## tetragonal B2 Pd2 Sc1 (I4/mmm, no. 139)
ML-r2SCAN results
density: 7.56 g/cm³

## tetragonal Br5 Cs4 In1 (I4, no. 79)
ML-r2SCAN+rVV10 shifted to the HSE06 gap results
birefringence at 589 nm: 0.0184

## rhombohedral La1 P2 Zr1 (R-3m, no. 166)
ML-r2SCAN results
absorption of a small sphere in water (400 to 700 nm): 12.4 μm²/μm³

## tetragonal Pd1 Rh1 Ti4 (P4/mmm, no. 123)
ML-r2SCAN results
interband ε2 (0.5 eV): 54

## orthorhombic Bi4 Rh3 Sr2 (Fmmm, no. 69)
ML-r2SCAN results
states at Fermi level with spin-orbit coupling: 0.469 per eV per atom

## triclinic C4H14N2O16Se6Ca2 (P-1, no. 2)
ML-r2SCAN+rVV10 results
electron density of states mass: 4.8 m_e

## rhombohedral Nb1 Pt2 Sc1 Sn2 (R3m, no. 160)
ML-r2SCAN results
elastic constant (C33): 229 GPa

## cubic Ga1 Ge2 Ru6 (Fd-3m, no. 227)
ML-r2SCAN results
elastic constant (C11): 371 GPa

## monoclinic Cu2 O7 V2 (C2/m, no. 12)
ML-r2SCAN results
distance to the next valence band of its spin: 0.091 eV

## tetragonal Be1 Cd1 P4 Si2 (I-4, no. 82), In-for-Cd substitution, at the defect's most favorable μ limit
ML-r2SCAN with HSE06 band edges results
remark: further charges may be stable
formation energy with Fermi level at valence band top (charge 0): 0.89 eV

## monoclinic Li6 O6 Pb1 Sr2 (C2/c, no. 15)
ML-r2SCAN results
Poisson ratio: 0.249

## triclinic H28 N2 Ni1 O10 S4 Se16 (P-1, no. 2)
ML-r2SCAN with spin–orbit coupling results
valence spin splitting coefficient α: 0.0000 eV Å

## orthorhombic Mo1 O7 Y3 (C2221, no. 20)
ML-r2SCAN+U+rVV10 results
lead of parallel spins over the best other order: -1 meV per magnetic atom

## triclinic C8H16HgB6S2 (P-1, no. 2)
ML-r2SCAN with spin–orbit coupling results
conduction spin splitting: 0.0 meV

## monoclinic N6 Pa1 Sr3 U2 (C2/m, no. 12)
ML-r2SCAN results
spin polarisation at Fermi level: 70 %

## Zr3Mo3AlGa (R3)
ML-r2SCAN results
cohesive energy with spin-orbit coupling: 5.33 eV/atom